Pt on ZnO(10-10)
functional: ML-r²SCAN with HSE06 band edges
remark: this method failed a lab check
barrier height ΦBn: 0.64 eV

interface between MgCu₂ and Si (111), with segregated Ba
functional: ML-r²SCAN with HSE06 band edges
remark: this method failed a lab check
barrier height ΦBn: 0.50 eV

ScAg on AlGaN2(10-10)
functional: ML-r²SCAN with HSE06 band edges
remark: this method failed a lab check
barrier height ΦBn: 1.42 eV

interface between Ti₂Cu₃ and GaP (001)
functional: ML-r²SCAN with HSE06 band edges
remark: this method failed a lab check
barrier height ΦBn: 1.07 eV

interface between ZrRu₂ and O-terminated diamond (110)
functional: ML-r²SCAN with HSE06 band edges
remark: this method failed a lab check
barrier height ΦBn: 3.52 eV

interface between HfW₂ and ZnSe (001)
functional: ML-r²SCAN with HSE06 band edges
remark: this method failed a lab check
barrier height ΦBn: 1.10 eV

interface between Ta₃B₄ and Ge (110)
functional: ML-r²SCAN with HSE06 band edges
remark: this method failed a lab check
barrier height ΦBn: 0.51 eV

interface between CoZn₁₃ and GaN (000-1)
functional: ML-r²SCAN with HSE06 band edges
remark: this method failed a lab check
barrier height ΦBn: 1.57 eV